* CaSiS$_3$ [Cc]: ML-r2SCAN+rVV10 energy difference between the first and second conduction bands 0.12 eV
* Sr3B2N4 [I4/m]: ML-r2SCAN energy difference between the first and second conduction bands 0.77 eV
* Rb6I5Br [C2/m]: ML-r2SCAN+rVV10 energy difference between the first and second conduction bands 1.31 eV
* ordered ZnTe$_{0.5}$Se$_{0.5}$ [P$\bar{4}$m2]: ML-r2SCAN+rVV10 energy difference between the first and second conduction bands 1.39 eV
* benitoite-type BaSnSi₃O₉: ML-r2SCAN energy difference between the first and second conduction bands 1.36 eV
* YTaSe4 [Pnna]: ML-r2SCAN+rVV10 energy difference between the first and second conduction bands 0.01 eV
* AmAl4CdInO12 [P-31c]: ML-r2SCAN energy difference between the first and second conduction bands 0.03 eV
* HgInGaTe4 [I-4]: ML-r2SCAN+rVV10 energy difference between the first and second conduction bands 0.71 eV
* C$_4$H$_7$O$_3$Ir [Pc]: ML-r2SCAN+rVV10 energy difference between the first and second conduction bands 0.02 eV
* K$_{10}$S$_3$Br$_4$ [I4/mmm]: ML-r2SCAN+rVV10 energy difference between the first and second conduction bands 0.54 eV
* Nb$_2$Ba$_3$O$_8$ [R$\bar{3}$]: ML-r2SCAN energy difference between the first and second conduction bands 0.12 eV
* Tb2OSe2 [P21/c]: ML-r2SCAN energy difference between the first and second conduction bands 0.00 eV
* Dy$_2$SrO$_4$ [Fd$\bar{3}$m]: ML-r2SCAN energy difference between the first and second conduction bands 0.79 eV
* MgSrRaAsP [Cmc2$_1$]: ML-r2SCAN+rVV10 energy difference between the first and second conduction bands 0.86 eV
* Bi$_3$Y$_5$P$_2$S$_5$O$_{10}$ [P2$_1$/m]: ML-r2SCAN energy difference between the first and second conduction bands 0.16 eV
* RbNbP$_2$O$_8$ [C2/m]: ML-r2SCAN energy difference between the first and second conduction bands 0.35 eV
* TlHgCl3 [R3c]: ML-r2SCAN energy difference between the first and second conduction bands 1.16 eV
* VAl5Te8 [Cmmm]: ML-r2SCAN+rVV10 energy difference between the first and second conduction bands 0.28 eV
* CsLiHfO3 [Cmcm]: ML-r2SCAN energy difference between the first and second conduction bands 0.42 eV
* NaInO$_2$ [C2/m]: ML-r2SCAN+rVV10 energy difference between the first and second conduction bands 4.13 eV
* Na₄CoGa₃O₈ [R-3m]: ML-r2SCAN energy difference between the first and second conduction bands 0.27 eV
* Y$_8$La$_4$Te$_9$O$_{12}$ [P4$_2$/m]: ML-r2SCAN energy difference between the first and second conduction bands 0.37 eV
* BiK$_4$Cs$_6$H$_7$ [Immm]: ML-r2SCAN+rVV10 energy difference between the first and second conduction bands 0.19 eV
* C$_{13}$H$_{15}$N$_3$O$_3$ [Cc]: ML-r2SCAN+rVV10 energy difference between the first and second conduction bands 0.00 eV